Predictions of a model fitted to DFT for possibly hypothetical materials (not first-principles results).

According to ML-r2SCAN+rVV10, Nb(110)/AgCu<sub>2</sub>PS<sub>4</sub>(110) (remark: this method failed a lab check) has a work of interfacial separation of 2.92 J/m^2.